Surrogate-model predictions

With ML-estimated HSE06, we obtain for the first-neighbour pair formed by interstitial Be and W substituting for Hf in monoclinic HfO2 a complex binding energy, W_Hf(-1) + Be_i(-2) → W_Hf–Be_i(-3) of 1.05 eV.